# ML estimates for possibly hypothetical materials (not calculations)

Task: estimate the ML-r2SCAN meta-GGA result for monoclinic Ru$_{7}$Pd$_{24}$Co (C2/m).
Answer: interband ε2 (0.5 eV) 194